CsBeVS3 [P21/m] by ML-HSE06 -> predicted band gap 1.7 eV
AlScCa3SiS8 [P21/c, no. 14] by ML-G0W0 with spin-orbit coupling -> predicted band gap 4.2 eV
PbRh2Cr2SrO8 [Pmmn, no. 59] by ML-HSE06 -> predicted band gap 2.1 eV
In5AgS8 [P-42m, no. 111] by an ML model of an optimally tuned hybrid with spin-orbit coupling -> predicted band gap 2.1 eV